Predictions of a model fitted to DFT for possibly hypothetical materials:

amorphous Ru54Fe30B16 / ML-r2SCAN (remark: a learned potential made the glass) / formation energy: 0.15 eV atom⁻¹
Pt2Zn2Ni (Immm), (001) surface / ML-BEEF-vdW, on RPBE's structures / adsorption energy ΔE_ads of CO calculated with the BEEF-vdW functional: -0.96 eV